{"formula": "bilayer YCI", "xc": "ML-r2SCAN+rVV10", "remark": "this method failed a lab check", "W_sep [J/m2]": 0.238}
{"formula": "tetragonal WSi2(110)/β-BeO2H2(001) junction", "xc": "ML-r2SCAN+rVV10", "remark": "this method failed a lab check", "ideal work of separation [J/m2]": 0.80}
{"formula": "Na3PO4", "sg": "I-43m", "case": "(100) surface", "xc": "ML-r2SCAN+rVV10", "E_surf [J/m2]": 0.67}
{"formula": "monoclinic C2TiO5", "sg": "P21/c", "case": "(10-2) facet", "xc": "an ML model of the study of adsorption in HSE06+D4 (starting from r2SCAN's structures)", "ΔE_ads(OH) at the HSE06-D4 level [eV]": 1.67}
{"formula": "TiCr2/GaP(001)", "xc": "ML-r2SCAN", "interface energy E_int [J/m2]": 0.02}
{"formula": "orthorhombic TaPdN", "sg": "Cmcm", "xc": "ML-r2SCAN", "estimated E_gap [eV]": 0.00}
{"formula": "monoclinic Rb3NpPu2S6", "sg": "C2/m", "case": "neutral S monovacancy, S-rich", "xc": "ML-r2SCAN+rVV10", "defect formation enthalpy ΔHf [eV]": 4.84}
{"formula": "two-layer VZnSe3", "xc": "ML-r2SCAN+rVV10", "remark": "this method failed a lab check", "W_sep [J/m2]": 0.353}
{"formula": "RbGd2BiO5", "sg": "Immm", "case": "(011) surface", "xc": "ML-r2SCAN", "E_surf [J/m2]": 0.60}
{"formula": "monoclinic Y2Co2Al3", "sg": "C2/m", "xc": "ML-r2SCAN", "estimated E_gap [eV]": 0.00}
{"formula": "Sr0.5Ca0.5SnO3/YIn0.75Lu0.25O3 on Ba0.5Pb0.5Hf0.25Sn0.75O3(001)", "xc": "an ML model of a dielectric-dependent hybrid + SOC", "remark": "this method failed a lab check", "band offset VBM(Sr0.5Ca0.5SnO3) − VBM(YIn0.75Lu0.25O3) [eV]": -0.86}
{"formula": "monoclinic CuPt3S4", "sg": "P2/m", "xc": "ML-r2SCAN", "formation enthalpy [eV/atom]": -0.44}
{"formula": "rhombohedral NaLuS2(0001)/monoclinic Al2O3(100) junction", "xc": "ML-r2SCAN+rVV10", "remark": "this method failed a lab check", "ideal work of separation [J/m2]": 0.31}
{"formula": "Fe solute in hcp Co at 600 K", "xc": "ML-r2SCAN", "free energy change per solute atom on segregation from the bulk to grain boundaries [eV]": -0.13}
{"formula": "monolayer BiOBr on Ir(110)", "xc": "ML-r2SCAN+rVV10", "unrelaxed separation energy per unit area [J/m2]": 0.76}
{"formula": "GaSb/Al0.125Ga0.875As0.8125P0.1875 on GaAs(001)", "xc": "ML-HSE06 + SOC", "remark": "this method failed a lab check", "band offset VBM(GaSb) − VBM(Al0.125Ga0.875As0.8125P0.1875) [eV]": 1.28}